A fitted model's guesses for materials that may not exist:

Within ML-r2SCAN+rVV10, W(110) deposited on Sr-terminated SrSnO3(010) (orthorhombic perovskite structure) (remark: this method failed a lab check) is found to have an interfacial work of separation of 1.2 J/m2.
a-Zr0.9Y0.1O1.95/4H-SiC was studied in ML-r2SCAN with hybrid band edges (remark: a learned potential made the glass; this method failed a lab check), where its conduction band discontinuity (barrier for electrons) equals 0.3 eV.
The (211) surface of Hf2CrB2 (space group P4/mbm, No. 127) was studied in ML-r2SCAN, where its surface energy γ equals 2.8 J/m2.
As_Ge in ZnGeSbP (space group P1, No. 1) was studied in ML-DD-RSH-CAM (remark: further charges may be stable), where its (+/0) charge transition level above the VBM equals 0.8 eV.
AlIn4Ga2P7 (space group C2/c, No. 15) was studied in ML-HSE06, where its high-frequency dielectric constant equals 9.
Nb5Ir (space group Cmmm, No. 65) was studied in ML-r2SCAN, where its ωp equals 5.6 eV.
Within ML-r2SCAN with HSE06 band edges, F_i in magnesium difluoride (space group Pbcn, No. 60) (in the growth that favours it most) (remark: further charges may be stable) is found to have a formation energy with the Fermi level at midgap of 1.2 eV.
Within ML-r2SCAN+rVV10, monolayer MoSi2N4 on Rh(100) is found to have an unrelaxed separation energy per unit area of 0.6 J/m2.
Pm-3m NbIr3(100) on I-42m Cu2CdSnTe4(001) was studied in ML-r2SCAN+rVV10 (remark: this method failed a lab check), where its interfacial work of separation equals 2.6 J/m2.
Within ML-r2SCAN, Ru at infinite dilution in palladium (space group P63/mmc, No. 194) is found to have an impurity solution energy relative to its pure element of 0.4 eV.
the InAs–ZnTe0.75Se0.25 heterointerface on a (001) GaSb substrate was studied in ML-HSE06 + SOC (remark: this method failed a lab check), where its barrier height for electrons going from InAs to ZnSe0.25Te0.75 equals 1.2 eV.
Na3Li3SnCl8 (space group R-3m, No. 166) was studied in ML-r2SCAN+U+rVV10, where its formation energy equals -1.9 eV/atom.
Within ML-r2SCAN+rVV10 with HSE06 band edges, Ag(111) deposited on Ta3N5(011) (pseudobrookite structure) is found to have a Schottky barrier height for electrons of 0.0 eV.
Within ML-RPBE, the (0001) surface of Sc3N2H2 (space group R-3m, No. 166) is found to have an adsorption energy of atomic sulfur at the GGA-RPBE level of -1.1 eV.
Within ML-r2SCAN+U, Rb4LiEuUCl12 (space group Pmn21, No. 31) is found to have a hole effective mass of 31 mₑ.
amorphous silicon aluminum oxynitride (Al/(Si+Al) = 0.44, N/(N+O) = 0.32) was studied in ML-r2SCAN (remark: a learned potential made the glass), where its estimated bandgap energy with band tails included equals 3.6 eV.
Within ML-HSE06, the (010) surface of lithium iodide (space group P-3m1, No. 164) (from the bulk band edges) is found to have an IP of 7.0 eV.
Within ML-r2SCAN, KMn3Zn3In13Se26 (space group P-4) is found to have an electron effective mass of 0.20 mₑ.
Ca3YZr2As6 (space group P3) was studied in ML-r2SCAN, where its estimated E_gap equals 0.0 eV.
Within ML-r2SCAN+rVV10, Ru(0001) deposited on TaN-terminated Ta2N(10−11) (ε-Fe2N structure) (remark: this method failed a lab check) is found to have an interfacial work of separation of 3.7 J/m2.
Within ML-r2SCAN, Ba10RuO11 (space group Immm, No. 71) is found to have a shear modulus of elasticity of 38 GPa.
Within ML-r2SCAN, the (0001) surface of Ti3V2Sn3 (space group P63/mcm) is found to have an E_vac − EF of 3.9 eV.
Within ML-PBE0, BaZn2O3 (space group Cmc21) (remark: without LO-TO splitting) is found to have a highest-frequency Γ mode without LO–TO splitting of 595 cm^-1.
Within ML-r2SCAN, ErCoH6 (space group R-3m, No. 166) (remark: 4f levels left out) is found to have an estimated E_gap of 1.8 eV.